Surrogate-model predictions

{"compound": "Ccce AuSn4(010) on I4/mmm Ba2PbO4(001)", "method": "ML-r2SCAN+rVV10", "remark": "this method failed a lab check: work of separation", "work of separation per unit area [J m⁻²]": 0.83}